Estimates for ideal, clean interfaces

| crystal | functional | remark | work of separation [J/m²] |
|---|---|---|---|
| Pm-3m YAg(110) on Pm-3m ScF3(110) | ML-r2SCAN+rVV10 | this method failed a lab check: work of separation | 1 |
| TaB2 (10-11) [P6/mmm]/TbPO4 (110) [I4_1/amd] interface | ML-r2SCAN+rVV10 | this method failed a lab check: work of separation | 0.8 |